A fitted model's guesses

At the ML-r2SCAN meta-GGA level, CdTe (001) covered by ZrAl₃ shows an interface energy of 0.84 J/m².